Estimates, from a fitted model

# ML-estimated heat of formation [eV atom⁻¹]; ML-estimated volume per atom [Å³]; ML-estimated thermal conductivity [W/(m K)]; ML-estimated melting point [K]; ML-estimated polycrystalline shear modulus [GPa]
EuW$_6$Se$_8$ -0.64, 21, 1.79, 1700, 29.3
P2H4O7 -1.77, 10.3, 2.07, 460, 15.5
Yb23Tb6 -0.06, 39, 1.33, 1100, 11.5
tetragonal Nd$_5$Mg$_3$ (space group No. 130) -0.13, 31, 6.9, 1000, 17.0
CaTe$_2$O$_6$ -1.76, 13.5, 2.73, 1400, 42.6
RbFeBr$_4$ -1.17, 34, 1.00, 630, 5.2
YbH$_{1.862}$F$_{0.038}$ -0.74, 12.0, 12.0, 1200, 31.9
NdOs$_2$ -0.14, 18.7, 9.8, 2100, 51
MgEuO2 -3.12, 13.1, 4.45, 2200, 75
CdCu$_2$ -0.03, 14.4, 179, 1000, 32.7
Cu$_3$AsP$_3$ -0.12, 15.9, 8.1, 960, 43.7
TiNF -2.43, 11.1, 7.3, 1600, 76
SrCa3ZrO6 -3.44, 14.2, 1.98, 2400, 67
Pd$_2$Sb -0.50, 16.9, 14.8, 1200, 23.4
Cd$_3$MoN$_4$ -0.05, 15.0, 8.6, 1500, 42.3
KReF$_8$ -2.33, 14.4, 1.13, 460, 10.3